Estimates for ideal, clean interfaces

| Formula | Functional | Remark | Result |
|---|---|---|---|
| film of ScB2(10-11) (P6/mmm) on TiH2(101) (I4/mmm) | ML-estimated r2SCAN+rVV10 | - | interface separation energy 2.35 J m-2 |
| R-3m KYS2(10-14) on F-43m TiNiSn(100) | ML-estimated r2SCAN+rVV10 | - | interface separation energy 1.45 J m-2 |
| film of HfTe2(0001) (P-3m1) on Sc3InN(111) (Pm-3m) | ML-estimated r2SCAN+rVV10 | - | interface separation energy 1.1 J m-2 |
| film of LaMg(110) (Pm-3m) on Sr3SiO(001) (Pnma) | ML-estimated r2SCAN+rVV10 | this method failed a lab check: work of separation | interface separation energy 0.75 J m-2 |
| film of Ni2Ge(001) (Pnma) on TiAl3(001) (I4/mmm) | ML-estimated r2SCAN+rVV10 | - | interface separation energy 4.28 J m-2 |
| film of V3Si(110) (Pm-3n) on Ti2Se(100) (Pnnm) | ML-estimated r2SCAN+rVV10 | - | interface separation energy 3.98 J m-2 |
| film of B6P(10-11) (R-3m) on GaF3(01-12) (R-3c) | ML-estimated r2SCAN+rVV10 | - | interface separation energy 2.16 J m-2 |
| film of Ni(110) (Fm-3m) on FeAs2(010) (Pnnm) | ML-estimated r2SCAN+rVV10 | this method failed a lab check: work of separation | interface separation energy 2.7 J m-2 |
| film of TiRe(100) (Pm-3m) on K2PtCl6(100) (Fm-3m) | ML-estimated r2SCAN+rVV10 | this method failed a lab check: work of separation | interface separation energy 0.93 J m-2 |
| film of TiSi2(111) (Fddd) on MnAs(10-10) (P6_3/mmc) | ML-estimated r2SCAN+rVV10 | - | interface separation energy 1.92 J m-2 |
| I41/amd Mo2N(001) on P3121 BeF2(01-11) | ML-estimated r2SCAN+rVV10 | this method failed a lab check: work of separation | interface separation energy 0.93 J m-2 |
| Fd-3m LaRh2(110) on Fd-3m Si(110) | ML-estimated r2SCAN+rVV10 | this method failed a lab check: work of separation | interface separation energy 3.72 J m-2 |
| film of Ni3Ge(100) (Pm-3m) on PbTiO3(100) (Pm-3m) | ML-estimated r2SCAN+rVV10 | this method failed a lab check: work of separation | interface separation energy 2.56 J m-2 |
| I4/mcm Hf2Ge(101) on I41/a SrZnF4(101) | ML-estimated r2SCAN+rVV10 | this method failed a lab check: work of separation | interface separation energy 1.84 J m-2 |
| film of Ta4N5(100) (I4/m) on PbS(100) (Fm-3m) | ML-estimated r2SCAN+rVV10 | this method failed a lab check: work of separation | interface separation energy 1.75 J m-2 |
| film of Pt2Si3(0001) (P6_3/mmc) on Zr3AlN(001) (Cmcm) | ML-estimated r2SCAN+rVV10 | - | interface separation energy 3.29 J m-2 |
| film of Fe3Si(110) (Fm-3m) on YZn(110) (Pm-3m) | ML-estimated r2SCAN+rVV10 | - | interface separation energy 2.91 J m-2 |
| film of ZrRu(100) (Pm-3m) on NaBr(110) (Fm-3m) | ML-estimated r2SCAN+rVV10 | this method failed a lab check: work of separation | interface separation energy 0.84 J m-2 |
| film of YbPd(110) (Pm-3m) on CdTe(110) (F-43m) | ML-estimated r2SCAN+rVV10 | this method failed a lab check: work of separation | interface separation energy 1.6 J m-2 |
| film of SrAu2O4(110) (I4_1/a) on CuAlSe2(110) (I-42d) | ML-estimated r2SCAN+rVV10 | - | interface separation energy 1.73 J m-2 |
| CuAu(101) bonded to Y-terminated aluminium diboride-structured YB2(0001) | ML-estimated r2SCAN+rVV10 | this method has passed no lab check, and failed one on pairs that react | work of interfacial separation per unit area 3 J m-2 |
| Re(0001) bonded to Fe2P-structured Pd2Si(0001) | ML-estimated r2SCAN+rVV10 | this method has passed no lab check, and failed one on pairs that react | work of interfacial separation per unit area 3.62 J m-2 |
| P-6m2 LiPd(0001) on Ima2 Ca2Ga2O5(010) | ML-estimated r2SCAN+rVV10 | this method failed a lab check: work of separation | interface separation energy 2.41 J m-2 |
| film of Ir3Si(001) (I4/mcm) on Th(100) (Fm-3m) | ML-estimated r2SCAN+rVV10 | - | interface separation energy 4.78 J m-2 |
| film of GaP(100) (F-43m) on SrSb2O6(10-12) (P-31m) | ML-estimated r2SCAN+rVV10 | - | interface separation energy 1.83 J m-2 |
| film of RbDyS2(11-20) (R-3m) on Li2PdO2(001) (Immm) | ML-estimated r2SCAN+rVV10 | - | interface separation energy 0.63 J m-2 |
| film of Ti2C(100) (Fd-3m) on Cu2ZnGeTe4(001) (I-4) | ML-estimated r2SCAN+rVV10 | this method failed a lab check: work of separation | interface separation energy 2.28 J m-2 |
| film of YSi2(10-11) (P6/mmm) on NiGe(001) (Pnma) | ML-estimated r2SCAN+rVV10 | - | interface separation energy 2.06 J m-2 |
| film of VH2(110) (Fm-3m) on Ca2AsI(0001) (R-3m) | ML-estimated r2SCAN+rVV10 | this method failed a lab check: work of separation | interface separation energy 0.33 J m-2 |
| film of CaMoO4(001) (I4_1/a) on ZnGeP2(100) (I-42d) | ML-estimated r2SCAN+rVV10 | - | interface separation energy 0.61 J m-2 |
| film of CrN(100) (Fm-3m) on CdZnTe2(100) (P-4m2) [zincblende (110)] | ML-estimated r2SCAN+rVV10 | - | interface separation energy 0.54 J m-2 |
| film of In(110) (I4/mmm) on HfTe5(010) (Cmcm) | ML-estimated r2SCAN+rVV10 | - | interface separation energy 0.38 J m-2 |